These notes report only estimates from a machine-learned model of what the named methods would give, not calculations or measurements. Some random noise has been added.

With exchange and correlation described by ML-predicted HSE06, the complex binding energy (sum of the two neutral formation energies minus that of the neutral pair) for SiGe, ordered as zinc blende (the real alloy is random) with vanadium on the Ge sublattice sitting right next to H at a site normally held by Ge is about 1.97 eV.
ML-predicted HSE06 predicts the pairwise binding energy for a single Zn vacancy in the first coordination shell of Cr occupying one Zn site in ZnO (P63mc) (remark: all defects neutral) to be about 3.1 eV.
For a single Mg atom replacing Ge and the Cr-on-Si substitution side by side in SiGe, we find the ML-predicted HSE06 binding energy (cost of moving the two defects far apart, all species neutral) to be about 1.4 eV.
Here the complex binding energy (sum of the two neutral formation energies minus that of the neutral pair) for Mg occupying one Mo site next to F on the S sublattice in MoS2 (P63/mmc) is given by ML-predicted HSE06 as 1.6 eV.
The ML-predicted HSE06 data give the binding energy (separated minus paired, all defects neutral) for an extra Pt atom between lattice sites with a single Pd interstitial as its nearest neighbour in GaAs as 1.2 eV.
The ML-predicted HSE06 value of the binding energy (energy released when two neutral defects form a neutral pair) for a single Li atom replacing C with an interstitial Li atom as its nearest neighbour in diamond is about 5.40 eV.
Turning to the Ga-on-Ti substitution adjacent to the Sr vacancy in tetragonal SrTiO3, the ML-predicted HSE06 pair dissociation energy (energy needed to split the neutral pair into isolated neutral defects) amounts to -0.3 eV.
Using ML-predicted HSE06, we find that the pairing energy (isolated neutral defects minus neutral pair, positive if bound) for substitutional As on the O site directly beside an interstitial Mo atom in HfO2 (Pca21) is 4.39 eV.
If ML-predicted r2SCAN+rVV10 is used for ZrN(110) (rock salt structure) coated with Sn(100), with 6.2e14 atoms/cm² of B at the boundary (remark: this method has passed no lab check, and failed one on pairs that react), the resulting relaxed separation energy per unit area is 1.68 J/m2.
For amorphous SiO2 on Si(001) with the Ti interstitial at the interface (remark: an idealized interface; a learned potential made the glass), the segregation energy (best interface site versus semiconductor bulk, negative values favour pile-up) at the ML-predicted r2SCAN level of theory is 0.3 eV.
Method: ML-predicted r2SCAN; property: bulk-to-interface transfer energy (dopant energy at the best interface site minus that in the semiconductor); structure: a single Pt interstitial at the interface that Ge(001) forms with Nb5Si3 (remark: an idealized interface); value: -3.10 eV.
The ML-predicted r2SCAN+rVV10 number for the relaxed work of separation of Pd(001)/IrO2(110) (rutile structure) with Mg at 8.0 atoms per nm² between film and substrate (remark: this method has passed no lab check, and failed one on pairs that react) is 2.9 J/m2.
With exchange and correlation described by ML-predicted HSE06, the binding energy of the added interstitial for Al at an interstitial site trapped by the dopant-decorated vacancy GaV in Si (Fd-3m) (remark: all defects neutral) is 5.4 eV.
Here the interfacial work of separation (both surfaces relaxed, impurity retained by the one that binds it more strongly) for a film of Fe(110) on Al-ended LiAlO2(101) (γ-LiAlO2 structure) with S at a coverage of 3/4 ML at the interface (remark: this method failed a lab check: a work of adhesion's change between two substrates) is given by ML-predicted r2SCAN+rVV10 as 0.41 J/m².
For the interfacial work of separation of the Cu(111)/Sr-ended orthorhombic perovskite-type SrZrO3(101) boundary decorated with F at 0.75 monolayer coverage (remark: this method failed a lab check: a work of adhesion's change between two substrates), ML-predicted r2SCAN+rVV10 yields 1.3 J/m².
